Machine-learning estimates, not calculations

I4/mmm NbGa3(101) on I4/mmm Ba2ZrO4(001) by ML-predicted r2SCAN+rVV10 (remark: this method failed a lab check: work of separation) -> work of separation 0.93 J/m²
NbP(001) (I4₁md) on Ba₃TiS₅(001) (I4/mcm) by ML-predicted r2SCAN+rVV10 (remark: this method failed a lab check: work of separation) -> work of separation 1.25 J/m²
P42/mnm RuO2(110) on F-43m SiC(110) by ML-predicted r2SCAN+rVV10 (remark: this method failed a lab check: work of separation) -> work of separation 3.4 J/m²
Ca₄As₂O(001) (I4/mmm) on SnSe₂(0001) (P3̄m1) by ML-predicted r2SCAN+rVV10 -> work of separation 0.66 J/m²
Ag₂F(101̄0) (P3̄m1) on HfSi₂(010) (Cmcm) by ML-predicted r2SCAN+rVV10 -> work of separation 2.77 J/m²
NbRu(101) (P4/mmm) on TiO(201̄) (C2/m) by ML-predicted r2SCAN+rVV10 -> work of separation 3.31 J/m²
PtAl(110) (P2₁3) on Ag₂SeO₄(011) (Fddd) by ML-predicted r2SCAN+rVV10 (remark: this method failed a lab check: work of separation) -> work of separation 2.16 J/m²
Cmcm ZrSi(111) on Fm-3m TiC(100) by ML-predicted r2SCAN+rVV10 -> work of separation 2.13 J/m²